Estimates for ideal, clean interfaces

rutile RuO2 (110) on orthorhombic FeB (110) was studied in surrogate r2SCAN+rVV10, where its separation work equals 3.04 J/m^2. cubic PbSe (100) on antiperovskite K3OI (110) was studied in surrogate r2SCAN+rVV10, where its separation work equals 0.4 J/m^2. fcc Pt (110) on tetragonal TlInTe2 (110) was studied in surrogate r2SCAN+rVV10 (remark: this method failed a lab check: work of separation), where its separation work equals 2.49 J/m^2. Within surrogate r2SCAN+rVV10, C15 LuIr2 (100) on rhombohedral LaCuO3 (10-14) is found to have a separation work of 3.78 J/m^2. rhombohedral NdAlO3 (0001) on rhombohedral Cs2O (0001) was studied in surrogate r2SCAN+rVV10, where its separation work equals 0.58 J/m^2. Within surrogate r2SCAN+rVV10, L21 Co2MnAl (110) on cubic YSe (100) is found to have a separation work of 1.86 J/m^2. Within surrogate r2SCAN+rVV10, tetragonal ZrO2 (100) on trigonal Ge2Sb2Te5 (0001) is found to have a separation work of 0.47 J/m^2. Within surrogate r2SCAN+rVV10, tetragonal MnIr (110) on cubic GaAs (111)A (remark: this method failed a lab check: work of separation) is found to have a separation work of 2.34 J/m^2. La(001) on WB(110) (α-MoB structure) was studied in surrogate r2SCAN+rVV10 (remark: this method has passed no lab check, and failed one on pairs that react), where its ideal work of separation (W_sep) equals 2.91 J/m^2. hexagonal V2AlC (0001) on tetragonal MnGa (001) was studied in surrogate r2SCAN+rVV10, where its separation work equals 4.74 J/m^2. orthorhombic GeSe (001) on orthorhombic Rb2PtS2 (001) was studied in surrogate r2SCAN+rVV10, where its separation work equals 0.36 J/m^2. the NiSi2 (111)/Zr (0001) interface was studied in surrogate r2SCAN+rVV10 (remark: this method has passed no lab check, and failed one on pairs that react), where its ideal work of separation (W_sep) equals 3.66 J/m^2. cubic TaN (100) on orthorhombic Sr2Si (100) was studied in surrogate r2SCAN+rVV10 (remark: this method failed a lab check: work of separation), where its separation work equals 0.76 J/m^2. α-MoGe2 (001) on body-centered tetragonal In (110) was studied in surrogate r2SCAN+rVV10, where its separation work equals 2.34 J/m^2. Within surrogate r2SCAN+rVV10, half-Heusler YNiSb (110) on TiO2 (110) [P4_2/mnm] is found to have a separation work of 1.61 J/m^2. cubic Fe (110) on C49 ZrSi2 (001) was studied in surrogate r2SCAN+rVV10, where its separation work equals 3.77 J/m^2.